Estimates, from a fitted model

Columns: ML-estimated formation enthalpy [eV/atom]; ML-estimated bulk modulus [GPa]; ML-estimated Debye temperature Θ_D [K]; ML-estimated average volume per atom [Å³ per atom]
Hg3RbI7 -0.57, 12.6, 90.3, 41.5
BaFe 0.19, 17.8, 133, 35.0
CrCoO3 -1.82, 173, 534, 9.87
RbFeTe2O8 -1.43, 65, 331, 14.90
TiY2 -0.04, 52, 267, 27.3
CoH3O3 [P2_1/c, No. 14] -1.11, 62, 545, 7.42
PtCoO3 -0.95, 192, 380, 10.52
ReO4 -1.37, 15.8, 179, 15.72
Tm2OSe2 -2.77, 87, 252, 20.7
YBrO -3.31, 42.9, 261, 20.2
Cu3K4F10 [Cmce, No. 64] -2.46, 45.2, 333, 14.23
GeCl2 -0.91, 19.2, 184, 26.0
ScLiF4 -3.93, 75, 493, 11.19
Cs5N4Re -0.38, 21.7, 128, 28.7
PtB2 -0.08, 274, 404, 9.63
FeCd2 0.12, 74, 227, 18.23
Zr2As -1.06, 128, 317, 19.62
CeOF [P4/nmm] -4.14, 114, 379, 15.48
Ta3SbO9 -2.74, 130, 389, 12.67
SmBrS -2.32, 32.8, 196, 28.3
Zn9Li3As7O22 -1.71, 56, 323, 13.69
WAgIBr2O5 -1.03, 28.5, 172, 18.61
AlSn [P6_3/mmc, No. 194] 0.01, 55, 259, 24.1
Ni0.16Ba0.84O -2.58, 79, 275, 19.01
CaSb3 -0.51, 37.8, 198, 29.0
Re4Sn7 0.07, 131, 269, 20.1
ScKGe2O6 -2.54, 79, 464, 13.82
Na6Si2Hg6Se3O19 -1.45, 56, 247, 14.34
ScI3 [R-3, No. 148] -1.40, 14.0, 136, 38.2
Na3CN2 -0.45, 36.9, 373, 14.77
AlCuCo2 -0.22, 163, 441, 11.79
Cr10Zr7 -0.03, 126, 330, 16.28